We used a machine-learned model to estimate what the named method would give for every value below; these are not calculations or measurements. Some random noise has been added.

The segregation energy (minimum dopant energy over interface sites minus its energy within the semiconductor) that estimated r2SCAN meta-GGA assigns to an interface between a-Ta0.6Si0.4O2.3 and silicon(001) containing Fe at an interstitial site (remark: an idealized interface; a learned potential made the glass) is -0.2 eV.
Evaluating the solute segregation energy (energy with the dopant at its preferred interface site less that with it in the semiconductor) for one Pt atom in an interstitial position in the interfacial region of Sc3Si5/silicon(001) (remark: an idealized interface) with estimated r2SCAN meta-GGA gives -3.2 eV.
This section concerns an interface between dizirconium silicide and SiGe(001) containing one C atom in an interstitial position (remark: an idealized interface), whose interfacial segregation energy in estimated r2SCAN meta-GGA is about -3.0 eV.
If you need the best-site segregation energy (interface minus semiconductor interior) for the Te-on-Si substitution at the junction of niobium and silicon(110) (remark: an idealized interface), estimated r2SCAN meta-GGA gives -1.9 eV.
The interfacial segregation energy obtained with estimated r2SCAN meta-GGA for a single Zn interstitial at the interface of silicon(111) with an overlayer of gold (remark: an idealized interface) is -2.61 eV.
Estimated r2SCAN meta-GGA | one C atom in place of a host Ge atom at the interface between niobium disilicide and germanium(110) (remark: an idealized interface) | interface segregation energy (referenced to the dopant inside the semiconductor, negative if the best interface site attracts it) | -0.6 eV
When an extra Fe atom between lattice sites where cobalt meets SiGe(110) (remark: an idealized interface) is treated with estimated r2SCAN meta-GGA, the interface segregation energy (lowest-energy interface site minus semiconductor bulk site) is about -2.87 eV.
For the segregation energy (best interface site versus semiconductor bulk, negative values favour pile-up) for the chromium/silicon(111) heterointerface hosting Zr at an interstitial site (remark: an idealized interface), the estimated r2SCAN meta-GGA value is -3.1 eV.
Density functional theory with estimated r2SCAN meta-GGA puts the interface segregation energy (lowest-energy interface site minus semiconductor bulk site) for As substituting for Si at the buried interface of Er5Si3-covered silicon(111) (remark: an idealized interface) at about -1.2 eV.
The estimated r2SCAN meta-GGA best-site segregation energy (interface minus semiconductor interior) for Mg occupying one Si site at the Zr5Ge3/silicon(111) interface (remark: an idealized interface) is about -2.58 eV.
Estimated interface segregation energy for the B_i defect sitting between the Er5Si3 (Mn5Si3 type) film and the silicon(001) surface (remark: an idealized interface) (estimated r2SCAN meta-GGA): -4.18 eV.
With exchange and correlation described by estimated r2SCAN meta-GGA, the interfacial segregation energy (energy at the preferred interface site, taking the semiconductor interior as zero) for an extra B atom between lattice sites at an interface site in the PdIn/germanium(001) stack (remark: an idealized interface) is -2.13 eV.
For the minimum segregation energy (interface minus semiconductor interior, at the most favourable site) of Zn substituting for Si at the junction of La5Si3 and silicon(001) (remark: an idealized interface), estimated r2SCAN meta-GGA yields -1.8 eV.
System: Cu at an interstitial site at the plane of contact between Ti3Pt5 (relaxed from COD 1522192) and silicon(111) (remark: an idealized interface); functional: estimated r2SCAN meta-GGA; dopant segregation energy (positive if the dopant prefers the semiconductor interior to every interface site): -1.27 eV.
The entry for a substitutional Al atom sitting between the tantalum film and the germanium(111) surface (remark: an idealized interface) records the estimated r2SCAN meta-GGA dopant segregation energy as about 0.1 eV.
Evaluating the energy of segregation (dopant at the optimal interface site minus dopant in the semiconductor) for a single S interstitial at an interface site in the Zr3Si2/germanium(110) stack (remark: an idealized interface) with estimated r2SCAN meta-GGA gives -1.57 eV.
What does estimated r2SCAN meta-GGA give for the segregation energy per dopant atom of one Cu atom in an interstitial position at the interface of a-Ho0.7Si0.3O1.41N0.16 on germanium(001) (remark: an idealized interface; a learned potential made the glass)? -1.6 eV.
